Machine-learning estimates for possibly hypothetical materials (not first-principles results).

We ran ML-r²SCAN on the (010) surface of Pb2SrO5 in Cmcm and found that its ionization potential is 6.2 eV.
When Ca₁₄In₇N₃₂Si₃V₇(404̄1) in R3̄m is calculated with ML-r2SCAN+rVV10, the ionization potential is 3.9 eV.
When the (100) surface of Ca5O2(AsO4)2 in P21 is calculated with ML-r²SCAN, the ionization potential is 4.7 eV.
We ran ML-r²SCAN on BaCaNiO₆W(110) in F4̄3m and found that its ionization potential is 5.7 eV.